Predictions of a model fitted to DFT for possibly hypothetical materials

With ML-r²SCAN with HSE06 band edges, we obtain for Cr_Si in TiSrSiO5 (C2/c) (remark: further charges may be stable) a transition level below conduction band (0/-1) of 2.02 eV.
With ML-r²SCAN+rVV10 with HSE06 band edges, we obtain for Ta_Hg in ordered Mg0.5Hg0.5O (Pmn21) (remark: further charges may be stable) a transition level below conduction band (0/-1) of 0.01 eV.
Calculations on Se_Mo in MoSeS (R3m) with ML-DD-RSH-CAM (remark: further charges may be stable) yield a transition level below conduction band (0/-1) of 0.80 eV.
Calculations on C_O in barylite-1O (Be2BaSi2O7) with ML-DD-RSH-CAM (remark: further charges may be stable) yield a transition level below conduction band (0/-1) of 4.79 eV.
With ML-DFT-HSE06, we obtain for As_Se in LaMgAsSe (R3m) (remark: further charges may be stable) a transition level below conduction band (0/-1) of 1.50 eV.
With ML-r²SCAN with HSE06 band edges, we obtain for Li_Zn in ZnCl2 (P42/mnm) (remark: further charges may be stable) a transition level below conduction band (0/-1) of 4.45 eV.
Calculations on N_As in CoAs3 (Im-3) with ML-DFT-HSE06 (remark: further charges may be stable) yield a transition level below conduction band (0/-1) of 0.33 eV.
Calculations on Al on Mg's site in MgHg2Se3 (Imm2) with ML-DD-RSH-CAM (remark: further charges may be stable) yield a transition level below conduction band (0/-1) of 0.01 eV.
Calculations on Au vacancy in ZrAuGa (F-43m) with ML-r²SCAN with HSE06 band edges (remark: further charges may be stable) yield a transition level below conduction band (0/-1) of 0.36 eV.
Calculations on Cr on Hg's site in Mg2HgCdS4 (I-42m) with ML-r²SCAN with HSE06 band edges (remark: further charges may be stable) yield a transition level below conduction band (0/-1) of 0.04 eV.
Calculations on V_Cu in Cu2Si2HgTe4Se2 (P-3m1) with ML-r²SCAN with HSE06 band edges (remark: further charges may be stable) yield a transition level below conduction band (0/-1) of 0.91 eV.
Calculations on N_S in ThSiS4 (I41/amd) with ML-DFT-HSE06 (remark: further charges may be stable) yield a transition level below conduction band (0/-1) of 2.68 eV.